Crystal & Space group & Case & Method & Remark & Result \\
\hline
K2H4Be2O5 & P42/mnm & - & ML-DFT-r2SCAN & - & mean electron mass 0.53 m_e \\
rhombohedral Cs2ZrN6H12 & #167 & - & ML-DFT-r2SCAN & - & shear modulus 8.6 GPa \\
Sb2Te3 & Pnma & Pm on Te's site & ML-r2SCAN with HSE06 band edges & further charges may be stable; 4f levels left out & transition level above valence band (+1/0) 0.58 eV \\
Yb2O2Te & C2/c & (100) surface & ML-DFT-r2SCAN & - & surface energy 0.67 J/m2 \\
ML WSSe (Se side down) contacted by gold(111) & - & - & ML-r2SCAN+rVV10 & - & unrelaxed work of separation 0.60 J/m² \\
triclinic Tl2In2B2P4O18H2 & #2 & - & ML-DFT-r2SCAN & without LO-TO splitting & top optical phonon 3311 cm-1 \\
tetragonal ZrCu2O4 & #88 & (101) surface plane & ML-r2SCAN+U & - & surface energy 1.80 J/m2 \\
trigonal TaTi4B4N3 & #164 & - & ML-DFT-r2SCAN & - & bulk modulus 294 GPa \\